Learned estimates of DFT results for materials that may not exist (not calculations):

Within ML-r2SCAN+rVV10, Cl5Hg2Th (I4/mmm) is found to have an Im ε_inter at ħω = 5 eV of 1.75. Mo3Si2 (P4/mbm) was studied in ML-r2SCAN, where its Im ε_inter at ħω = 5 eV equals 11.6.